At the ML-r2SCAN level, a-P19Hf9.7Si1.5O69.8 (remark: a learned potential made the glass) shows a static dielectric constant of 6.79. At the ML-r2SCAN+rVV10 level, the WSi2(110)/PdSe2 monolayer junction shows a unrelaxed work of separation of 2.38 J/m². At the ML model of a learned potential level, amorphous Mg53Sb41Ti6 oxide shows a density of 4.08 g/cm³. According to ML-r2SCAN+rVV10, the point defect V_Se^× in Ca2SiSe4 (I-4) (Se-rich) has a formation energy of 2.63 eV. According to ML-r2SCAN+rVV10, bilayer Sb2AsS2 (remark: this method failed a lab check) has a work of separation of 0.388 J/m². At the ML-r2SCAN+rVV10 with HSE06 band edges level, CsAuCl3(001) covered by PbTe(100) shows a valence offset (film less substrate) of 0.65 eV. At the ML-r2SCAN+rVV10 level, the ZrSiTe/h-BN monolayer junction shows a unrelaxed work of separation of 0.25 J/m². At the ML-r2SCAN level, Ru3Nb on an amorphous HfO2 substrate (remark: a learned potential made the glass; this method failed a lab check) shows an effective work function of 4.17 eV. According to ML-r2SCAN, crystalline W3Ag on an amorphous Al2O3 substrate, with 7 O/nm² at the interface (remark: a learned potential made the glass) has a unrelaxed work of separation of 1.75 J/m². At the ML-r2SCAN+rVV10 level, amorphous gallium-strontium-selenium (52 at.% Ga, 22 at.% Sr and 26 at.% Se) (remark: a learned potential made the glass) shows a Young's modulus of 50.4 GPa. According to ML-RPBE, the (100) surface of Zr3TaN4 (Pm-3m) has an adsorption energy of O by RPBE of -1.34 eV. At the ML-HSE06 level, PdLi2P2O7 (Imma) shows an electronic permittivity of 2.68.